Task: estimate the ML-r²SCAN+rVV10 result for Rb₂SI₆ (space group P4/mnc, no. 128).
Answer: predicted V(dE_g/dV) 1.51 eV

Task: estimate the ML-r²SCAN+U result for Al₂CeGeO₆ (space group Pc, no. 7).
Answer: predicted V(dE_g/dV) 0.17 eV

Q: What does ML-r2SCAN give for SrCaTi4Zn2O12 (space group P42mc)?
A: The predicted V(dE_g/dV) is -0.31 eV.

Task: estimate the ML-r²SCAN+rVV10 result for C₁₄Cl₁₁N₄Rb (space group C2/c, no. 15).
Answer: predicted V(dE_g/dV) 0.70 eV

Task: estimate the ML-r²SCAN+rVV10 result for Ag₂ScCsSb₂ (space group P-3m1, no. 164).
Answer: predicted V(dE_g/dV) 0.77 eV

Q: What does ML-r2SCAN give for LaScB₂O₆ (space group R-3, no. 148)?
A: The predicted V(dE_g/dV) is -5.01 eV.

Task: estimate the ML-r²SCAN+U result for Mn₂K₃SbO₆ (space group C2/m, no. 12).
Answer: predicted V(dE_g/dV) -2.69 eV

Task: estimate the ML-r²SCAN+rVV10 result for C₂₄H₄₀Se₂ (space group P-1, no. 2).
Answer: predicted V(dE_g/dV) 0.37 eV

Q: What does ML-r²SCAN+rVV10 give for Rb2NaInCl6 (space group Fm-3m)?
A: The predicted V(dE_g/dV) is -1.74 eV.

Task: estimate the ML-r2SCAN result for TaInBa₄O₈ (space group Cmmm, no. 65).
Answer: predicted V(dE_g/dV) -0.61 eV

Task: estimate the ML-r²SCAN+rVV10 result for BiSb₃S₆ (space group P2₁/m, no. 11).
Answer: predicted V(dE_g/dV) -0.17 eV

Task: estimate the ML-r²SCAN+rVV10 result for C11H8N2Pd (space group Pmmm).
Answer: predicted V(dE_g/dV) 1.58 eV

Task: estimate the ML-r²SCAN+U result for MnPbO3 (space group R3c).
Answer: predicted V(dE_g/dV) 1.29 eV

Q: What does ML-r²SCAN+rVV10 give for Bi₂RbFrSb₂F₁₄ (space group P1, no. 1)?
A: The predicted V(dE_g/dV) is 0.61 eV.

Task: estimate the ML-r2SCAN result for V₂KNa₃O₇ (space group C222₁, no. 20).
Answer: predicted V(dE_g/dV) -0.17 eV

Q: What does ML-r²SCAN+U give for Re₂CoSr₄O₁₂ (space group R-3m, no. 166)?
A: The predicted V(dE_g/dV) is 2.97 eV.

Q: What does ML-r²SCAN+U give for CaCo2(As2O7)2 (space group P1)?
A: The predicted V(dE_g/dV) is -1.61 eV.

Q: What does ML-r2SCAN give for KPO₃ (potassium metaphosphate) (space group P2₁2₁2₁, no. 19)?
A: The predicted V(dE_g/dV) is -3.38 eV.

Task: estimate the ML-r²SCAN+rVV10 result for PrTlP₂S₇ (space group P2₁/c, no. 14) (remark: 4f levels left out).
Answer: predicted V(dE_g/dV) 1.34 eV

Task: estimate the ML-r2SCAN result for PdSr₆O₈ (space group Fm-3m, no. 225).
Answer: predicted V(dE_g/dV) -0.26 eV

Task: estimate the ML-r²SCAN+rVV10 result for KTbCdTe3 (space group Cmcm) (remark: 4f levels left out).
Answer: predicted V(dE_g/dV) 2.07 eV

Task: estimate the ML-r²SCAN+rVV10 result for ordered Sr₀.₂Ca₀.₈S (space group I4/mmm, no. 139).
Answer: predicted V(dE_g/dV) 2.31 eV

Task: estimate the ML-r2SCAN result for Y₅As₂O₁₀Br (space group C2/m, no. 12).
Answer: predicted V(dE_g/dV) -1.61 eV

Task: estimate the ML-r2SCAN result for CuBi₂S₄ (space group P2₁/c, no. 14).
Answer: predicted V(dE_g/dV) 1.13 eV

Q: What does ML-r²SCAN+rVV10 give for C₁₁H₈N₂Se (space group P2₁, no. 4)?
A: The predicted V(dE_g/dV) is 1.57 eV.

Q: What does ML-r²SCAN+rVV10 give for Ba₂NI (space group R-3m, no. 166)?
A: The predicted V(dE_g/dV) is 2.84 eV.

Task: estimate the ML-r2SCAN result for Nd₂Zr₂O₇ (neodymium zirconate) (space group Fd-3m, no. 227) (remark: 4f levels left out).
Answer: predicted V(dE_g/dV) 1.24 eV

Q: What does ML-r²SCAN+rVV10 give for CuK₂Br₄ (space group Pnma, no. 62)?
A: The predicted V(dE_g/dV) is 1.32 eV.

Q: What does ML-r²SCAN+U give for WCrLaBaO₆ (space group P-1, no. 2)?
A: The predicted V(dE_g/dV) is 1.23 eV.

Q: What does ML-r2SCAN give for Al₃BiO₆ (space group P2₁/c, no. 14)?
A: The predicted V(dE_g/dV) is -1.15 eV.

Q: What does ML-r2SCAN give for TiP₂O₇ (titanium pyrophosphate) (space group P-1, no. 2)?
A: The predicted V(dE_g/dV) is -3.14 eV.